ML estimates for possibly hypothetical materials (not calculations).

* FrICl6 in R-3m: ML-r²SCAN+rVV10 m<sub>e</sub>* 1.20 m0
* Rb<sub>3</sub>SiS<sub>3</sub> in P2<sub>1</sub>/m: ML-r²SCAN+rVV10 m<sub>e</sub>* 0.78 m0